Estimates, from a fitted model

For each compound: ML-estimated elastic constant C12 [GPa]; ML-estimated formation enthalpy [eV per atom]
SiMo$_{2}$C$_{3}$ 170 -0.10
Cs$_{0.96}$Tl$_{0.04}$I 7.0 -1.8
CeCoSn$_{5}$ 43.4 -0.41
Ti$_{2}$CoNi 132 -0.40
Ho$_{0.85}$Tb$_{0.15}$ 25.9 -0.08
Ce0.9Nd0.1O1.925 111 -3.8
Mn$_{3}$Ag$_{20}$Te$_{6}$ 59 -0.13
YbSi2 (P63/mmc) 40.4 -0.56